Formula & Space group & Theory & ΔEf [eV per atom] \\
\hline
monoclinic HgAsI & C2/m, monoclinic & ML-r2SCAN+rVV10 & -0.2 \\
PdPtTe & F-43m & ML-r2SCAN+rVV10 & -0.2 \\